Surrogate-model predictions for materials that may not exist (not simulated directly)

[ML-DD-RSH-CAM] CsSSiTe2Tl in C2/m, S-site N (NS) (remark: further charges may be stable): transition level above valence band (0/-1) = 0.79 eV
[ML-DD-RSH-CAM] gallium nitride in F-43m, Ga-site Mg (MgGa) (remark: further charges may be stable): transition level above valence band (0/-1) = 0.59 eV
[ML-r²SCAN with HSE06 band edges] Cu2AlBS4 in I-4, As on S's site (remark: further charges may be stable): transition level above valence band (0/-1) = 1.37 eV
[ML-DD-RSH-CAM] AsK3Se4 in Pnma, Se-site N (NSe) (remark: further charges may be stable): transition level above valence band (0/-1) = 1.90 eV
[ML-DD-RSH-CAM] copper zinc germanium sulfide in Pmn21, Cu-site vacancy (VCu) (remark: further charges may be stable): transition level above valence band (0/-1) = 0.14 eV
[ML-r²SCAN with HSE06 band edges] CdSiAs2 in I-42d, P on As's site (remark: further charges may be stable): transition level above valence band (0/-1) = 1.59 eV
[ML-r²SCAN with HSE06 band edges] Tb2O3 in Pnma, Mg on Tb's site (remark: further charges may be stable; 4f levels left out): transition level above valence band (0/-1) = 0.80 eV
[ML-HSE06 hybrid DFT] AlGaInSb3 in Imm2, Al-site La (LaAl) (remark: further charges may be stable): transition level above valence band (0/-1) = 1.12 eV
[ML-HSE06 hybrid DFT] aluminum arsenide in F-43m, Al-site Si (SiAl) (remark: further charges may be stable): transition level above valence band (0/-1) = 2.10 eV
[ML-HSE06 hybrid DFT] indium sulfide in P21/m, In-site Ag (AgIn) (remark: further charges may be stable): transition level above valence band (0/-1) = 0.70 eV
[ML-r²SCAN+rVV10 with HSE06 band edges] Ag3S4Ta in P-43m, Ta-site Ti (TiTa) (remark: further charges may be stable): transition level above valence band (0/-1) = 0.37 eV
[ML-r²SCAN+rVV10 with HSE06 band edges] CsGdS2 in P63/mmc, Gd-site vacancy (VGd) (remark: further charges may be stable): transition level above valence band (0/-1) = 1.09 eV